Surrogate-model predictions

compound & space group & case & functional & result \\
\hline
m-ZrO2 & - & carbon on the oxygen site next to substitutional antimony on the zirconium sublattice & surrogate HSE06 & fixed-charge binding energy for C_O(+6) + Sb_Zr(+1) → C_O–Sb_Zr(+7) -1.26 eV \\
SiO2 & P3221 & aluminum migration by the interstitial mechanism, α-quartz, charge -1 & estimated r2SCAN & migration barrier 1.51 eV \\